# Predictions of a model fitted to DFT

[ML-DFT-r2SCAN] Ca5Cu4Al (P4/mmm): interband ε2 (0.5 eV) = 50
[ML-DFT-r2SCAN] Th2Tc3Co (Im-3): interband ε2 (0.5 eV) = 113
[ML-DFT-r2SCAN] NbCr4Al (No. 216): interband ε2 (0.5 eV) = 46
[ML-DFT-r2SCAN] Zr4InGeSi2 (No. 187): interband ε2 (0.5 eV) = 44.9
[ML-DFT-r2SCAN] CaAg4Zn8 (No. 139): interband ε2 (0.5 eV) = 140
[ML-r2SCAN+U] Sr6Y3Fe4Bi2O24 (No. 119): interband ε2 (0.5 eV) = 5.3
[ML-DFT-r2SCAN] Zr5Pb2B8 (P-3m1): interband ε2 (0.5 eV) = 53
[ML-DFT-r2SCAN] Sr6Pd2Au (No. 162): interband ε2 (0.5 eV) = 42.4
[ML-DFT-r2SCAN] Sc4Nb3Pt2Rh2W5 (No. 36): interband ε2 (0.5 eV) = 85
[ML-DFT-r2SCAN] W7Nb5 (No. 12): interband ε2 (0.5 eV) = 49
[ML-DFT-r2SCAN] La2NbGa9 (No. 123): interband ε2 (0.5 eV) = 84
[ML-DFT-r2SCAN] NiAsP (No. 198): interband ε2 (0.5 eV) = 11.8
[ML-DFT-r2SCAN] MgNi2Al9 (No. 191): interband ε2 (0.5 eV) = 69
[ML-DFT-r2SCAN] CaCoNi6 (No. 227): interband ε2 (0.5 eV) = 84
[ML-DFT-r2SCAN] ZnAu6Sb (Fmmm): interband ε2 (0.5 eV) = 97
[ML-DFT-r2SCAN] Zr2AgIn (No. 38): interband ε2 (0.5 eV) = 54
[ML-DFT-r2SCAN] Pd2CuB (No. 59): interband ε2 (0.5 eV) = 42.9
[ML-DFT-r2SCAN] LaLuAlAgPd2 (Cm): interband ε2 (0.5 eV) = 74
[ML-DFT-r2SCAN] Y2Ir4ZnSn3 (No. 11): interband ε2 (0.5 eV) = 67
[ML-r2SCAN+rVV10] GeTiTe3 (No. 162): interband ε2 (0.5 eV) = 16.3
[ML-DFT-r2SCAN] Nb2Pt3B2 (No. 65): interband ε2 (0.5 eV) = 69
[ML-DFT-r2SCAN] SrPtAl11 (No. 12): interband ε2 (0.5 eV) = 155
[ML-DFT-r2SCAN] Cr42FeCo6Ni7W8 (No. 6): interband ε2 (0.5 eV) = 77
[ML-DFT-r2SCAN] ScCoCa (No. 14): interband ε2 (0.5 eV) = 50